The numbers that follow are not calculations or measurements: all are machine-learned estimates of what the specified method would give. Some random noise has been added.

Method: ML-estimated HSE06; property: incremental binding energy (separate cluster and interstitial minus the combined complex, all neutral); structure: an extra lithium atom between lattice sites held at a single B3V defect in diamond cubic elemental silicon (Fd-3m, #227); value: 2.2 eV.
Within the ML-estimated HSE06 approximation, the neutral-pair binding energy for silicon at a site normally held by S next to one bismuth atom in place of a host S atom in ML WS2 takes the value 1.3 eV.
What does ML-estimated HSE06 give for the Eb (positive if bound) for neutral pair from neutral constituents of Nb on Ge's site next to vanadium on Si's site in zinc-blende SiGe (F-43m, an ordered alloy)? 1.6 eV.
The ML-estimated HSE06 prediction for the binding energy (positive if they attract) (between neutral defects) of the vacancy-Na pair (VZr–NaZr) in baddeleyite (zirconium dioxide) is about 1.1 eV.
Method: ML-estimated HSE06; property: binding energy (positive if they attract) (between neutral defects); structure: the (C_Zr + B_i) complex in zircon (ZrSiO4); value: about 5.31 eV.
Next is one sulfur atom in an interstitial position at the interface of Si(001) with an overlayer of NbN (remark: an idealized interface), where ML-estimated r2SCAN puts the interface segregation energy at about -2.1 eV.
Estimated segregation energy (final minus initial energy as the dopant leaves the semiconductor interior for the best interface site) for the tellurium-on-Si substitution at the Y3Si5/SiGe(110) interface (remark: an idealized interface) (ML-estimated r2SCAN): -3.6 eV.
For one fluorine atom adsorbed on the sheet with selenium at a site normally held by S as its nearest neighbour in ML WS2 (remark: all defects neutral), the pair binding energy expected from ML-estimated HSE06 is about 0.84 eV.
The pair binding energy (neutral defects, positive if bound) that ML-estimated HSE06 assigns to the (N_i–Ag_Ge) defect complex in diamond-cubic Ge (No. 227) is 1.0 eV.
In the case of Li incorporated on the Ga sublattice complexed with vanadium at an interstitial site in 3C-GaP, the E_b (positive if bound) for neutral pair from neutral constituents from ML-estimated HSE06 is 3.0 eV.
The ML-estimated r2SCAN number for the separation energy per unit area (after relaxation, impurity kept on the side that minimizes the energy) of an overlayer of Ag(111) on HfO2(001) (baddeleyite structure) with boron at an areal density of 6.3 nm^-2 at the buried interface (remark: not checked against measurements) is about 0.7 J/m^2.
ML-estimated HSE06 pair binding energy (neutral defects, energy cost of separating the pair) for the tantalum-phosphorus pair (Taᵢ–P_O) in rutile germania (#136): about 2.8 eV.
Using ML-estimated r2SCAN, we find that the work of adhesion (energy per area to part the interface into relaxed surfaces, leaving the impurity where the energy is lower) for the interface between Nb(110) and HfSiO4(101) (zircon structure) containing 6.9 silicon atoms per square nanometre (remark: not checked against measurements) is 0.9 J/m^2.
